Estimated by a model fitted to DFT

{"formula": "Pnma NaMgF₃ (101) covered by Fm3̄m BaO (100)", "xc": "ML-estimated r²SCAN+rVV10", "work of separation [J/m²]": 1.55}
{"formula": "Pm3̄m Ti₃InN (100) covered by P6₃/mmc Ti₃Al (0001)", "xc": "ML-estimated r²SCAN+rVV10", "work of separation [J/m²]": 3.7}
{"formula": "I4₁md NbAs (103) covered by Im3̄m W (100)", "xc": "ML-estimated r²SCAN+rVV10", "work of separation [J/m²]": 3.94}
{"formula": "Fm3̄m K₂Se (110) covered by R3̄m Cs₂O (101̄4)", "xc": "ML-estimated r²SCAN+rVV10", "work of separation [J/m²]": 0.41}
{"formula": "Fd3̄m LiZn (110) covered by P6/mmm TaB₂ (101̄2)", "xc": "ML-estimated r²SCAN+rVV10", "work of separation [J/m²]": 2.76}
{"formula": "R-3c Ni3C(01-12) on P63/mcm Ta5N6(0001)", "xc": "ML-estimated r²SCAN+rVV10", "work of separation [J/m²]": 4}
{"formula": "P6₃/mmc AuSn (0001) covered by Fm3̄m TaN (100)", "xc": "ML-estimated r²SCAN+rVV10", "work of separation [J/m²]": 1.71}
{"formula": "I4/m Nb₅Se₄ (110) covered by I4/mmm Pt₂Si (100)", "xc": "ML-estimated r²SCAN+rVV10", "work of separation [J/m²]": 1.54}
{"formula": "Im-3m W(110) on I4/mcm Hf2Si(211)", "xc": "ML-estimated r²SCAN+rVV10", "work of separation [J/m²]": 5.17}
{"formula": "Ga-ended Ti₂GaC (0001)–Mg (0001) interface", "xc": "ML-estimated r²SCAN+rVV10", "remark": "this method has passed no lab check, and failed one on pairs that react", "work of separation [J/m²]": 1.8}
{"formula": "Cmce Ba₂PdF₆ (100) covered by P6/mmm AlB₂ (101̄1)", "xc": "ML-estimated r²SCAN+rVV10", "remark": "this method failed a lab check: work of separation", "work of separation [J/m²]": 1.53}
{"formula": "P3̄m1 Ag₂BaS₂ (0001) covered by Pa3̄ PdAs₂ (111)", "xc": "ML-estimated r²SCAN+rVV10", "remark": "this method failed a lab check: work of separation", "work of separation [J/m²]": 1.19}